Estimated by a model fitted to DFT

ML-predicted HSE06 run on 2H-WSe2, Re substituting for W beside Cd in place of one W atom finished: equilibrium binding energy at the valence band's top = 0.27 eV
ML-r2SCAN run on HfO2 [Pca21], -3 state of N_i, polar orthorhombic finished: migration energy = 1.28 eV
ML-predicted r2SCAN run on tetragonal ZrO2, interstitially diffusing Si in the -2 charge state finished: migration enthalpy = 1.27 eV
ML-estimated HSE06 run on β-Ga2O3, nearest-neighbour configuration of the Sc_Ga substitutional defect and Fe substituting for Ga finished: binding energy with the Fermi level at the host's own trapped hole's level = 0.11 eV
ML-HSE06 run on zinc-blende InP, nearest-neighbor pair of a W atom occupying an In site and N at a P site (remark: shallow levels aren't counted) finished: transition level above valence band (+2/+1) = 0.46 eV
ML-estimated HSE06 run on zircon-type ZrSiO4, As_Si substitution next to an extra, interstitial Cl atom finished: binding energy of the +2 complex = -0.27 eV
ML-estimated HSE06 run on tetragonal SrTiO3 [I4/mcm], Si substituting for Sr and the Si-on-Ti substitution side by side (remark: shallow levels aren't counted) finished: transition level above valence band (+2/0) = 3.06 eV
ML-HSE06 run on α-quartz SiO2, Sr-on-Si substitution and Ag at a site normally held by Si side by side finished: binding energy of the neutral pair = 2.92 eV
surrogate HSE06 run on θ-Al2O3, Mg_Al substitutional defect directly beside substitutional Sn on the Al site finished: fixed-charge binding energy for Mg_Al(-1) + Sn_Al(+1) → Mg_Al–Sn_Al(0) = 0.59 eV
ML-predicted HSE06 run on 4H-SiC [P63mc], Ag atom occupying a C site paired with an O_i interstitial finished: binding energy (positive if they attract) (Ag_C(-2) + O_i(0) → Ag_C–O_i(-2)) = 1 eV
estimated HSE06 run on InGaZnO4 [P2/m], O substituting for Zn and the Ge-on-In substitution on neighbouring sites, an ordered alloy finished: binding energy (positive if they attract) (Ge_In(+1) + O_Zn(0) → Ge_In–O_Zn(+1)) = 0.2 eV
ML-predicted r2SCAN run on Si [Fd-3m], interstitially diffusing Bi in the -1 charge state, diamond-cubic finished: kinetic barrier to long-range diffusion = 1.22 eV
surrogate HSE06 run on hexagonal La2O3, Ge_La-Sn_La complex finished: binding energy at E_F = the conduction band's bottom = -0.32 eV
ML-estimated HSE06 run on wurtzite GaN [P63mc], 1NN complex of a vacancy on the N sublattice with I occupying one N site (remark: shallow levels aren't counted) finished: +3/+2 level relative to the VBM = 1.94 eV
ML-predicted HSE06 run on wurtzite AlN, substitutional Cd on the Al site next to the Re-on-Al substitution finished: defect-pair binding energy for Cd_Al(-1) + Re_Al(-1) → Cd_Al–Re_Al(-2) = -0.32 eV
ML-estimated HSE06 run on wurtzite ZnO, complex of a vacancy on the Zn site and interstitial Li finished: binding energy of the pair in charge state -1 = 2.51 eV